Calculated results with some random noise added

monoclinic HfO2 (P21/c), interstitial N next to interstitial N by approximate DFT-HSE06 (remark: N_i–N_i(-6) can rearrange into a lower defect; N_i–N_i(-6) is lower with its parts further apart; the host may rearrange around N_i–N_i(-6); N_i–N_i(-6) may not be converged; N_i(-3) can rearrange into a lower defect; the host may rearrange around N_i(-3); N_i can rearrange into a lower defect) => association energy (N_i (q = -3) + N_i (q = -3) ⇌ (N_i-N_i) (q = -6), energy released on pairing) -1.77 eV